# Learned estimates of DFT results for real and hypothetical materials (not calculations)

formula, symmetry, system, theory, isochoric heat capacity Cv [MJ/(m³ K)]
Al2Ag3Br3O6, P212121, at 300 K, ML-DFT-r2SCAN, 2.03